Estimated by a model fitted to DFT

- rock-salt MgO, Re occupying one Mg site with the Ba-on-Mg substitution as its nearest neighbour: surrogate HSE06 (remark: shallow levels aren't counted) +1/0 level relative to the VBM 4.84 eV
- bixbyite Y2O3, Mg-on-Y substitution as a nearest neighbour of Hf substituting for Y: ML-estimated HSE06 (remark: shallow levels aren't counted) 0/-1 charge-state transition energy above the VBM 5.4 eV
- wurtzite AlN, interstitial N atom directly beside Be on the Al sublattice: ML-predicted HSE06 (remark: shallow levels aren't counted) E(+2/+1) − E_VBM 1 eV
- θ-Al2O3, Si on O's site next to interstitial K: ML-estimated HSE06 (remark: shallow levels aren't counted) transition level above valence band (+5/+3) 1.53 eV
- monoclinic HfO2, V_Hf-Ni_i complex: ML-HSE06 (remark: shallow levels aren't counted) transition level above valence band (+1/0) 1.51 eV
- β-Si3N4, Re in place of one Si atom next to the N vacancy: ML-HSE06 (remark: shallow levels aren't counted) -3/-4 level relative to the VBM 5.78 eV
- rhombohedral perovskite LaAlO3, nearest-neighbor pair of an extra, interstitial Al atom and a C atom occupying a La site: ML-predicted HSE06 (remark: shallow levels aren't counted) +2/0 ionization level above the VBM 3.41 eV
- wurtzite GaN, nearest-neighbour configuration of As substituting for Ga and an extra Ga atom between lattice sites: ML-predicted HSE06 (remark: shallow levels aren't counted) location of ε(+1/0) above the valence band edge 2.98 eV
- HfZrO4 (space group Pc), Y on Zr's site next to interstitial N, an ordered alloy: ML-predicted HSE06 (remark: shallow levels aren't counted) position of the 0/-2 level above the VBM 2.74 eV
- anatase TiO2, 1NN complex of P at a site normally held by Ti with a single O interstitial: estimated HSE06 (remark: shallow levels aren't counted) transition level above valence band (+1/-1) 2.71 eV
- rutile GeO2, Al on Ge's site next to Ca on Ge's site: ML-estimated HSE06 (remark: shallow levels aren't counted) ε(-1/-2) − E_V 1.46 eV
- bulk hexagonal BN, one O atom in place of a host N atom adjacent to the Ni_i defect: ML-HSE06 (remark: shallow levels aren't counted) (+1/0) level measured from the valence band maximum 3.27 eV
- zinc-blende InP (space group F-43m), nearest-neighbour configuration of the V_In defect and Ga on the In sublattice: ML-HSE06 (remark: shallow levels aren't counted) transition level above valence band (-2/-3) 1.05 eV
- 4H-SiC, Ge at a site normally held by C with one S atom in place of a host C atom as its nearest neighbour: surrogate HSE06 (remark: shallow levels aren't counted) +2/+1 thermodynamic level (from VBM) 2.6 eV
- monoclinic zirconium dioxide (space group P21/c), interstitial vanadium atom paired with substitutional tungsten on the zirconium site: ML-estimated HSE06 (remark: shallow levels aren't counted) (0/−1) thermodynamic transition level above the valence band edge 4.47 eV
- InGaZnO4 (space group P2/m), complex of a B_In substitution and Si replacing a Ga atom, an ordered alloy: surrogate HSE06 (remark: shallow levels aren't counted) transition level above valence band (+2/+1) 0.12 eV
- bixbyite In2O3 (space group Ia-3), germanium on the indium site paired with a sodium atom occupying an indium site: ML-predicted HSE06 (remark: shallow levels aren't counted) transition level above valence band (0/-1) 0.82 eV
- orthorhombic Si2N2O, As on the N site paired with a Mn atom occupying a Si site: ML-HSE06 (remark: shallow levels aren't counted) ε(+3/+2) referenced to the valence band edge 0.08 eV
- β-Ga2O3, first-neighbour pair formed by the As_O substitutional defect and a single Ga interstitial: ML-HSE06 (remark: shallow levels aren't counted) transition level above valence band (+6/+4) 1 eV
- zinc-blende ZnS, Ta occupying one Zn site adjacent to the Mn_Zn substitutional defect: ML-HSE06 (remark: shallow levels aren't counted) (+2/+1) level measured from the valence band maximum 0.16 eV
- alpha-quartz SiO2 (space group P3221), N on O's site next to a vacancy of Si: ML-estimated HSE06 (remark: shallow levels aren't counted) E(0/-1) − E_VBM 3.77 eV
- diamond cubic Si (space group Fd-3m), Pd on Si's site next to interstitial vanadium (V, which isn't a vacancy): ML-HSE06 hybrid DFT (remark: shallow levels aren't counted) transition level above valence band (0/-1) 0.93 eV
- hafnon, HfSiO4, C on O's site next to Ge on Si's site: ML-HSE06 (remark: shallow levels aren't counted) +4/+2 level relative to the VBM 2.56 eV
- zinc-blende GaP, zinc substituting for gallium beside molybdenum substituting for gallium: ML-estimated HSE06 (remark: shallow levels aren't counted) position of the 0/-1 level above the VBM 1.47 eV